| crystal | symmetry | case | theory | remark | result |
|---|---|---|---|---|---|
| Zr3Cd2B4 (0001) | No. 149 | - | ML-r2SCAN+rVV10 | - | surface energy σ 1.0 J/m2 |
| InGaAs (In fraction 0.3125)–AlAs heterointerface, (001) orientation, at the in-plane lattice constant of In0.5625Al0.4375P | - | - | ML-HSE06+SOC | this method failed a lab check | CBO (AlAs − In0.3125Ga0.6875As) 0.4 eV |
| Sr3TiNi3Ir2O18 | Cm | - | ML-r2SCAN+U | without LO-TO splitting | ω_max(Γ) 784 cm-1 |
| Rb2NiF6 | Fm-3m | - | ML-r2SCAN+U | without LO-TO splitting | ω_max(Γ) 637 cm-1 |
| Fe2Ti2C3 | P63/mmc | (0001) surface | ML-PBEsol | - | WF 4.3 eV |
| K2Na2CeS4 | No. 12 | - | ML-r2SCAN+rVV10 | - | hole effective mass mp* 3.0 m_0 |
| La4TeRh3F19 | P-6m2 | - | ML-r2SCAN | - | modulus of rigidity 36 GPa |
| CdTe (001)/TiRu interface | - | - | ML-r2SCAN with HSE06 band edges | this method failed a lab check | Schottky barrier to the conduction band 0.5 eV |
| melt-quenched amorphous Te26.5Sr10.3O63.2 | - | - | ML-r2SCAN | a learned potential made the glass | εs 16 |
| TaPt3 on 4H-SiC(000-1) | - | - | ML-r2SCAN | - | specific interface energy γi 1.3 J/m2 |
| largely disordered BaW/a-HfSiO4 | - | - | ML-r2SCAN | a learned potential made the glass | ideal work of separation with unrelaxed surfaces 2.6 J/m2 |
| Mo (110)/Hf-terminated SrHfO3 (101) (orthorhombic perovskite type) interface | - | - | ML-r2SCAN+rVV10 | this method failed a lab check | ideal work of separation (W_sep) 1.8 J/m2 |
| cubic SrHg (111)/6H SiC (10-10) interface | - | - | ML-r2SCAN+rVV10 with HSE06 band edges | this method failed a lab check | Schottky barrier to the conduction band 1.8 eV |
| Zn8S7Se | P-42m | - | ML-HSE06 | - | predicted band-gap energy 3.2 eV |
| Cs4CeBi3S8 | No. 166 | - | ML-r2SCAN+rVV10 | - | electron band mass 0.4 m_0 |
| Ba8Y3BiSb4O24 | No. 221 | F on the O site (FO) | ML-r2SCAN+rVV10 with HSE06 band edges | further charges may be stable | E(0/1+) - E_VBM 3.5 eV |
| BeAl2SiAs4 | No. 121 | - | ML-HSE06 | - | predicted band-gap energy 1.7 eV |
| Cu4MgPt | F-43m | - | ML-r2SCAN | - | predicted band-gap energy 0.0 eV |
| Rh (001)/W2C (111) (ζ-Fe2N type) interface | - | - | ML-r2SCAN+rVV10 | this method failed a lab check | ideal work of separation (W_sep) 4.7 J/m2 |
| WReB2 (001) | No. 38 | - | ML-r2SCAN | - | WF 4.6 eV |
| amorphous Zn46In38B16 oxide | - | - | ML-r2SCAN+rVV10 | a learned potential made the glass | Young's modulus 94 GPa |
| CuHfBr6 | C2/m | - | ML-HSE06 | - | predicted band-gap energy 1.8 eV |
| Sr0.5Ca0.5SnO3–K0.5Na0.5Ta0.25Nb0.75O3 heterointerface, (001) orientation, at the in-plane lattice constant of SrTiO3 | - | - | an ML model of a dielectric-dependent hybrid+SOC | this method failed a lab check | CBO (K0.5Na0.5Ta0.25Nb0.75O3 − Sr0.5Ca0.5SnO3) -1.2 eV |
| cubic InN | - | H interstitial (H_{i}) | ML-r2SCAN with HSE06 band edges | further charges may be stable | E(0/1+) - E_VBM 0.5 eV |
| Cs7CrFe21Ag2O18 (0001) | No. 146 | - | ML-r2SCAN | - | surface energy σ 0.2 J/m2 |
| ordered Mg0.25Zn0.75O | No. 31 | Al on the Mg site (AlMg) | ML-r2SCAN with HSE06 band edges | further charges may be stable | E(0/1+) - E_VBM 3.2 eV |
| amorphous Ti63Si37 oxide | - | - | ML-r2SCAN | a learned potential made the glass | predicted energy gap including band tails 3.0 eV |
| CaIr2As2 | No. 154 | - | ML-r2SCAN | without LO-TO splitting | ω_max(Γ) 332 cm-1 |
| Si (001)/LaIr5 interface, with interfacial Se | - | - | ML-r2SCAN | - | specific interface energy γi -1.5 J/m2 |
| NaGaO2 | No. 33 | - | ML-r2SCAN | - | low-frequency dielectric constant 6.2 |
| a-FeCoP (atomic ratio Fe:Co:P = 49:21:30) | - | - | ML-r2SCAN | a learned potential made the glass | mass density 7.1 g/cm^3 |
| MnReRhAl | No. 139 | - | ML-r2SCAN | - | bulk elastic modulus 212 GPa |